ML-r2SCAN+rVV10 predicts that Ru3As2 [P21/c] has an interband ε2 (2 eV) of 23.7.